Estimated by a model fitted to DFT

diamond-cubic C (Fd-3m, No. 227), Ti hopping between interstitial positions, 2+ charge state by surrogate r2SCAN → migration barrier 1.43 eV
In2O3 (Ia-3), Cl migration by the interstitial mechanism, bixbyite, charge +3 by surrogate HSE06 → migration barrier 1.67 eV
monoclinic HfO2 (P21/c), Y on Hf's site next to interstitial O by surrogate HSE06 → binding energy (positive if they attract) (Y_Hf(-1) + O_i(0) → Y_Hf–O_i(-1)) 0.34 eV
3C-CSi (F-43m, No. 216), Zn hopping between interstitial positions, neutral charge state by ML-estimated HSE06 → migration barrier 1.57 eV
O4SiZr (I41/amd, No. 141), As–Zn defect pair (AsO–ZnSi) by ML-HSE06 (remark: shallow levels aren't counted) → transition level above valence band (-2/-3) 4.23 eV
GaN, Hf–Sr defect pair (HfGa–SrGa) by ML-HSE06 → binding energy (positive if they attract) (Hf_Ga(+1) + Sr_Ga(-1) → Hf_Ga–Sr_Ga(0)) 0.54 eV
alpha-Al2O3, Hf–Mn defect pair (Hf_Al–Mn_i) by estimated HSE06 → binding energy (positive if they attract) (Fermi level at the conduction band's bottom) 1.12 eV
tetragonal O2Zr (P42/nmc, No. 137), Na hopping between interstitial positions, 1+ charge state by surrogate HSE06 → migration barrier 1.89 eV